{"compound": "non-crystalline Se-Ge-As (33 at.% Ge and 27 at.% As, balance Se)", "method": "ML-r²SCAN+rVV10", "remark": "a learned potential made the glass", "density [g/cm³]": 4.65}
{"compound": "a-Fe-B-Ge (14 at.% B and 14 at.% Ge, balance Fe)", "method": "ML-DFT (r2SCAN)", "remark": "a learned potential made the glass", "density [g/cm³]": 7.51}
{"compound": "amorphous Al42Hf30Zr28 oxide", "method": "ML-r²SCAN+rVV10", "remark": "a learned potential made the glass", "density [g/cm³]": 6.06}
{"compound": "non-crystalline zirconium niobium oxide (Nb/(Zr+Nb) = 0.34)", "method": "ML-r²SCAN+rVV10", "remark": "a learned potential made the glass", "density [g/cm³]": 5.22}
{"compound": "non-crystalline Se-Sb-Te (30 at.% Sb and 29 at.% Te, balance Se)", "method": "ML-r²SCAN+rVV10", "remark": "a learned potential made the glass", "density [g/cm³]": 5.45}
{"compound": "non-crystalline La-doped In2O3 (20 cation % La)", "method": "ML-r²SCAN+rVV10", "remark": "a learned potential made the glass", "density [g/cm³]": 6.71}
{"compound": "amorphous Ti38Y33Zr29 oxide", "method": "ML-r²SCAN+rVV10", "remark": "a learned potential made the glass", "density [g/cm³]": 4.88}
{"compound": "non-crystalline Ga/Al-doped B2O3 (12 cation % Ga and 6 cation % Al)", "method": "ML-r²SCAN+rVV10", "remark": "a learned potential made the glass", "density [g/cm³]": 2.24}
{"compound": "non-crystalline zirconium lanthanum hafnium oxide (La/(Zr+La+Hf) = 0.21, Hf/(Zr+La+Hf) = 0.08)", "method": "ML-r²SCAN+rVV10", "remark": "a learned potential made the glass", "density [g/cm³]": 5.98}
{"compound": "non-crystalline AlBiSiON (18.3 at.% Al, 17.9 at.% Bi, 4.5 at.% Si, 50.9 at.% O and 8.3 at.% N)", "method": "ML-r²SCAN+rVV10", "remark": "a learned potential made the glass", "density [g/cm³]": 5.94}
{"compound": "amorphous La37Mo32Sn31 oxide", "method": "ML-r²SCAN+rVV10", "remark": "a learned potential made the glass", "density [g/cm³]": 6.08}
{"compound": "non-crystalline Te-S-Sb (39 at.% S and 10 at.% Sb, balance Te)", "method": "ML-r²SCAN+rVV10", "remark": "a learned potential made the glass", "density [g/cm³]": 4.71}